Properties predicted by machine learning for materials that may not exist (not first-principles results)

We ran ML-r2SCAN+rVV10 on trigonal Ra₁₂Dy₂Sb₅As₃O₉ in P3̄m1 (at T = 300 K) and found that its isotopically pure lattice thermal conductivity is 1.6 W/(m K).
When trigonal LiCu₃S₂ in P3̄m1 (at T = 300 K) is calculated with ML-r2SCAN+rVV10, the isotopically pure lattice thermal conductivity is 1.8 W/(m K).